Machine-learning estimates, not calculations

surrogate DFT-HSE06 predicts that interstitial vanadium (V, which isn't a vacancy) next to interstitial vanadium (V, which isn't a vacancy) in diamond cubic Si in Fd-3m (remark: shallow levels aren't counted) has an E(+/0) - E$_{VBM}$ of 0.73 eV.

surrogate HSE06 gives the Be_Al substitutional defect as a nearest neighbour of the K-on-Al substitution in rhombohedral LaAlO3 (remark: shallow levels aren't counted) a E(-2/-3) − E_VBM of 1.91 eV.

ML-HSE06 predicts that the Be_Ga substitutional defect next to substitutional Mo on the Ga site in cubic GaP (remark: shallow levels aren't counted) has a 0/-1 charge-state transition energy above the VBM of 1.46 eV.

ML-predicted HSE06 gives Re on the Ga site paired with substitutional Si on the Zn sublattice in crystalline InGaZnO4, with Ga and Zn ordered in rows (remark: shallow levels aren't counted) a +3/+2 charge-state transition energy above the VBM of 2.2 eV.

ML-estimated HSE06 predicts that Mn substituting for Al with a single Y atom replacing Al as its nearest neighbour in theta-Al2O3 in C2/m has a fixed-charge binding energy for Mn_Al(+2) + Y_Al(0) → Mn_Al–Y_Al(+2) of 0.16 eV.

ML-HSE06 predicts that the As_Ge-Cu_i complex in diamond-cubic Ge in Fd-3m has a binding energy of the complex formed via As_Ge(+1) + Cu_i(+1) + 2 e⁻ → As_Ge–Cu_i(0) of 0.1 eV.

estimated HSE06 predicts that W at a Hf site next to a Na_i interstitial in monoclinic HfO2 in P21/c has a complex binding energy with E_F at mid-gap of -0.04 eV.

estimated HSE06 predicts that one Nb atom in place of a host B atom adjacent to the Sc-on-B substitution in h-BN in P63/mmc (remark: shallow levels aren't counted) has a (+2/+1) level measured from the valence band maximum of 1.81 eV.

estimated HSE06 gives Mg at an In site beside Fe substituting for In in bixbyite In2O3 an energy released by the reaction Fe_In(0) + Mg_In(0) → Fe_In–Mg_In(0) of 0.44 eV.

ML-estimated HSE06 gives the C_i-O_i complex in β-Ga2O3 a binding energy (positive if they attract) (C_i(+1) + O_i(-2) → C_i–O_i(-1)) of 1.66 eV.

ML-predicted HSE06 gives a complex of a substitutional nitrogen impurity and interstitial vanadium in diamond (carbon) a binding energy (positive if they attract) (Fermi level at the valence band's top) of -1.41 eV.

ML-predicted HSE06 gives Be at a site normally held by In directly beside the Cu-on-In substitution in zinc-blende InP a binding energy (positive if they attract) (Be_In(-1) + Cu_In(0) → Be_In–Cu_In(-1)) of 0.14 eV.